Surrogate-model predictions

bulk 2H-WS2, Ga on W's site next to Nb on W's site by ML-predicted HSE06 (remark: shallow levels aren't counted) => energy of the -1/-2 transition above the valence band top 0.72 eV
A-La2O3, Cd substituting for La next to a Fe interstitial by surrogate HSE06 => binding energy of the pair in charge state +1 1.02 eV
MgO in Fm-3m, Ge on the Mg sublattice and a vacant Mg site side by side by surrogate HSE06 (remark: shallow levels aren't counted) => +1/0 level relative to the VBM 0.45 eV
zinc-blende ZnSe, nearest-neighbor pair of a Sn_Zn substitution and Ni replacing a Zn atom by ML-estimated HSE06 (remark: shallow levels aren't counted) => thermodynamic charge transition level (0/-1) from the valence band 2.08 eV
ZrO2 in P42/nmc, C migration by the interstitial mechanism, tetragonal, charge 0 by surrogate r2SCAN => migration barrier 1.85 eV
zinc-blende GaAs in F-43m, aluminum atom occupying a gallium site next to substitutional arsenic on the gallium sublattice by ML-HSE06 => charge-conserving binding energy for Al_Ga(0) + As_Ga(+2) → Al_Ga–As_Ga(+2) -0.01 eV
α-quartz SiO2, B-on-Si substitution and a vacant Si site on neighbouring sites by ML-estimated HSE06 => binding energy of the complex formed via B_Si(-1) + v_Si(0) → B_Si–v_Si(-1) 0.84 eV
SiC in P63mc, vacancy-mediated S_Si (V_Si partner) [+2], 4H by estimated r2SCAN => hopping barrier for long-range diffusion 5.93 eV